ML-r²SCAN predicts that Mg$_{7}$Si$_{16}$AgPt$_{8}$Rh$_{8}$ (P4/nmm) has a L* value of 75.8.
ML-r²SCAN gives SrY$_{2}$Ag$_{3}$ (P4/mmm) a L* value of 69.8.
ML-r²SCAN gives Al15V6Mo18Pd7 (P-42m) a L* value of 80.6.
ML-r²SCAN predicts that Cu$_{4}$Au$_{5}$Mg (P4/mmm) has a L* value of 86.3.